AgGaP2Se6 (P-31c), Br on Se's site, in the growth that favours it most | ML-r²SCAN+rVV10 with HSE06 band edges (remark: further charges may be stable) | formation energy with Fermi level in mid gap: 1.15 eV
baghdadite (Ca3ZrSi2O9), point defect Li_{Ca}, in the growth environment that most promotes this defect | ML-r²SCAN with HSE06 band edges (remark: further charges may be stable) | formation energy with Fermi level in mid gap: 0.13 eV
CuBSe2 (#33), point defect N_{Se}, in the growth environment that most promotes this defect | ML-r²SCAN with HSE06 band edges (remark: further charges may be stable) | formation energy with Fermi level in mid gap: 1.86 eV
LiAlSnGe (#216), point defect Al_{i}, in the growth environment that most promotes this defect | ML-r²SCAN with HSE06 band edges (remark: further charges may be stable) | formation energy with Fermi level in mid gap: 2.43 eV
Sc2Se3 (#70), point defect v_{Sc}, in the growth environment that most promotes this defect | ML-r²SCAN+rVV10 with HSE06 band edges (remark: further charges may be stable) | formation energy with Fermi level in mid gap: 1.52 eV
TlAlGeS3 (P21/m), Si on Al's site, in the growth that favours it most | ML-r²SCAN with HSE06 band edges (remark: further charges may be stable) | formation energy with Fermi level in mid gap: 1.26 eV
Zr3TiSn4O12 (#1), point defect C_{O} | an ML model of the study of a defect (r²SCAN+rVV10, against HSE06's band edges, with one trapped carrier's self-interaction removed) (remark: further charges may be stable) | defect's formation energy in mid-gap, under the growth that favours it: 3.90 eV
orthorhombic Ag(NH3)CN (Pbcm), Tm replacing Ag | an ML model of the study of a defect (r²SCAN, against HSE06's band edges, with one trapped carrier's self-interaction removed) (remark: further charges may be stable) | defect's formation energy in mid-gap, under the growth that favours it: 4.93 eV
BiSbTe3 (#10), point defect H_{i} | an ML model of the study of a defect (r²SCAN+rVV10, against HSE06's band edges) (remark: further charges may be stable) | defect's formation energy in mid-gap, under the growth that favours it: 1.64 eV
CdSbS2Cl (Pnma), Sb on Cd's site, in the growth that favours it most | ML-r²SCAN with HSE06 band edges (remark: further charges may be stable) | formation energy with Fermi level in mid gap: 0.05 eV
Ba2TmNbO6 (#225), point defect Zn_{Tm}, in the growth environment that most promotes this defect | ML-r²SCAN with HSE06 band edges (remark: further charges may be stable) | formation energy with Fermi level in mid gap: -0.24 eV
Mg3InN3 (#160), point defect v_{N}, in the growth environment that most promotes this defect | ML-r²SCAN with HSE06 band edges (remark: further charges may be stable) | formation energy with Fermi level in mid gap: 0.46 eV
HfS2 (#166), point defect v_{S}, in the growth environment that most promotes this defect | ML-r²SCAN+rVV10 with HSE06 band edges (remark: further charges may be stable) | formation energy with Fermi level in mid gap: 0.95 eV
V2O5 (C2/m), Nb on V's site | an ML model of the study of a defect (r²SCAN+rVV10, against HSE06's band edges) (remark: further charges may be stable) | defect's formation energy in mid-gap, under the growth that favours it: 1.03 eV
Zr3SiO8 (I-42m), Al on Zr's site, in the growth that favours it most | ML-r²SCAN with HSE06 band edges (remark: further charges may be stable) | formation energy with Fermi level in mid gap: 0.21 eV
Bi2(SeO3)3 (#14), point defect Cl_{O}, in the growth environment that most promotes this defect | ML-r²SCAN with HSE06 band edges (remark: further charges may be stable) | formation energy with Fermi level in mid gap: 1.41 eV